compound & symmetry & system & functional & remark & transition level above valence band (0/-1) [eV] \\
\hline
Ag$_{2}$InAlO$_{4}$ & P-3m1, trigonal & Co$_\text{Al}$ & ML-r2SCAN with HSE06 band edges & further charges may be stable & 1.52 \\
BAs & F-43m & N on As's site & ML-HSE06 hybrid DFT & further charges may be stable & 1.58 \\
Y2Si3O9 & P63/mcm & Y vacancy & ML-r2SCAN with HSE06 band edges & further charges may be stable & 1.55 \\
MgZrN$_{2}$ & I4$_{1}$/amd, tetragonal & N$_\text{i}$ & ML-HSE06 hybrid DFT & further charges may be stable & 1.17 \\
Y$_{3}$IrO$_{6}$ & R-3, rhombohedral & N$_\text{O}$ & ML-HSE06 hybrid DFT & further charges may be stable & 0.87 \\
ScIn3Cu4Ge4S16 & I-4 & In on Ge's site & ML-HSE06 hybrid DFT & further charges may be stable & 0.39 \\
KS$_{2}$O$_{3}$ (dipotassium tetrathionate) & Cc, monoclinic & H$_\text{i}$ & ML-HSE06 hybrid DFT & further charges may be stable & 2.64 \\
Mg$_{4}$Te$_{3}$S & Pmn2$_{1}$, orthorhombic & C$_\text{S}$ & ML-HSE06 hybrid DFT & further charges may be stable & 1.12 \\
VSbO$_{5}$ & P2$_{1}$/m, monoclinic & Vac$_\text{O}$ & ML-r2SCAN with HSE06 band edges & further charges may be stable & 2.74 \\
Cu2MgGeSe4 & I-42m & Li on Mg's site & ML-r2SCAN with HSE06 band edges & further charges may be stable & 0.05 \\
Sr$_{3}$Al$_{2}$Si$_{3}$O$_{12}$ & Ia-3d, cubic & B$_\text{Si}$ & ML-HSE06 hybrid DFT & further charges may be stable & 1.54 \\
TiNiSi & F-43m, cubic & Mg$_\text{Si}$ & ML-HSE06 hybrid DFT & further charges may be stable & 0.10 \\
Zr2SeS3 & C2/m & Nb on Zr's site & ML-r2SCAN+rVV10 with HSE06 band edges & further charges may be stable & 1.25 \\
ZnGeP$_{2}$ (zinc germanium diphosphide) & I-42d, tetragonal & Ge$_\text{i}$ & ML-r2SCAN with HSE06 band edges & further charges may be stable & 1.57 \\
Ca$_{3}$Ga$_{2}$P$_{4}$ & C2/c, monoclinic & C$_\text{P}$ & ML-r2SCAN with HSE06 band edges & further charges may be stable & 0.02 \\
BeZnSi2P4 & I-4 & Li on Be's site & ML-r2SCAN with HSE06 band edges & further charges may be stable & 0.06 \\
Be15SiB2C6 & Imm2 & B vacancy & ML-r2SCAN with HSE06 band edges & further charges may be stable & 0.94 \\
Lu2Si2O7 & Fd-3m & Ag on Si's site & ML-r2SCAN with HSE06 band edges & further charges may be stable & 1.76 \\
Ra$_{4}$Ti$_{3}$O$_{10}$ & Fmm2, orthorhombic & substitutional vanadium impurity at the Ti site & ML-r2SCAN with HSE06 band edges & further charges may be stable & 3.02 \\
Nb$_{2}$NiRuSn$_{2}$ & I-42d, tetragonal & In$_\text{Sn}$ & ML-DD-RSH-CAM & further charges may be stable & 0.00 \\
C5H6N6S4 & P-1 & C vacancy & ML-r2SCAN with HSE06 band edges & further charges may be stable & 2.38 \\
Bi$_{2}$MgSe$_{4}$ & R-3m, rhombohedral & Li$_\text{Mg}$ & ML-DD-RSH-CAM & further charges may be stable & 0.00 \\
BiIn$_{2}$Se$_{4}$ & P4/nnc, tetragonal & H$_\text{i}$ & ML-r2SCAN+rVV10 with HSE06 band edges & further charges may be stable & 1.52 \\
CaGeO$_{3}$ (calcium metagermanate) & P-1, triclinic & Li$_\text{Ca}$ & ML-r2SCAN with HSE06 band edges & further charges may be stable & 1.66 \\
Mg3BN3 & P63/mmc & Be on B's site & ML-r2SCAN with HSE06 band edges & further charges may be stable & 0.75 \\
TlScCr$_{2}$O$_{8}$ & P-3m1, trigonal & C$_\text{Cr}$ & ML-DD-RSH-CAM & further charges may be stable & 2.58 \\
wadeite (K$_{2}$ZrSi$_{3}$O$_{9}$) & - & N$_\text{O}$ & ML-HSE06 hybrid DFT & further charges may be stable & 2.68 \\
KCu3Te2 & C2/m & interstitial H & ML-r2SCAN with HSE06 band edges & further charges may be stable & 0.27 \\
RaIn$_{4}$Se$_{7}$ & P3$_{1}$, trigonal & Se$_\text{Ra}$ & ML-r2SCAN+rVV10 with HSE06 band edges & further charges may be stable & 1.30 \\
LuTaO$_{4}$ (lutetium orthotantalate) & C2/c, monoclinic & Hf$_\text{Lu}$ & ML-HSE06 hybrid DFT & further charges may be stable & 5.46 \\
LiInSe$_{2}$ (lithium selenoindate) & Pna2$_{1}$, orthorhombic & substitutional vanadium impurity at the Li site & ML-r2SCAN+rVV10 with HSE06 band edges & further charges may be stable & 2.70 \\
Sr2Si & Pnma & Li on Sr's site & ML-r2SCAN with HSE06 band edges & further charges may be stable & 0.01 \\